These calculated values have been blurred a little, so none is exact

A Lu–F defect pair (Lu_Hf–F_i) in m-hafnium dioxide was studied in approximate DFT-HSE06 (remark: Lu_Hf–F_i(0) can rearrange into a lower defect; the host may rearrange around Lu_Hf–F_i(0); Lu_Hf–F_i can rearrange into a lower defect; the host may rearrange around F_i(0); F_i can rearrange into a lower defect), where its binding energy of the complex for neutral defects (positive if bound) equals 0.67 eV.
Within approximate DFT-HSE06, Mn_i diffusion in 3C-carborundum (singly positive) (remark: At the highest saddle the closed shell isn't the lowest electronic state; If the spin changes on the way, to 4 unpaired electrons, the barrier in r2SCAN could be as low as 2.45 eV; If the spin changes on the way, to 4 unpaired electrons, the barrier in HSE06 could be as low as 2.24 eV; If the spin changes on the way, to 2 unpaired electrons, the barrier in r2SCAN in the smaller cell could be as low as 3.25 eV) is found to have an E_mig for 3D diffusion of 4.6 eV.